{"formula": "CaLa₂Sc", "sg": "P4/mmm", "xc": "ML-r2SCAN meta-GGA", "room-temperature resistivity [μΩ·cm]": 91}
{"formula": "Ti₄CrGeN₃", "sg": "C2/m", "xc": "ML-r2SCAN meta-GGA", "room-temperature resistivity [μΩ·cm]": 65}
{"formula": "Nb₄V₂Si₅", "sg": "Ibam", "xc": "ML-r2SCAN meta-GGA", "room-temperature resistivity [μΩ·cm]": 86}
{"formula": "PtNi₃", "sg": "P6₃/mmc", "xc": "ML-r2SCAN meta-GGA", "room-temperature resistivity [μΩ·cm]": 6}
{"formula": "Ac3Zr2In11Sn3", "sg": "P-3m1", "xc": "ML-r2SCAN meta-GGA", "room-temperature resistivity [μΩ·cm]": 46}
{"formula": "LiB₈", "sg": "P6/mmm", "xc": "ML-r2SCAN meta-GGA", "room-temperature resistivity [μΩ·cm]": 15}
{"formula": "HfTa3N3", "sg": "Pnma", "xc": "ML-r2SCAN meta-GGA", "room-temperature resistivity [μΩ·cm]": 48}
{"formula": "Cr₆AlGe", "sg": "P4/mmm", "xc": "ML-DFT (PBEsol)", "room-temperature resistivity [μΩ·cm]": 59}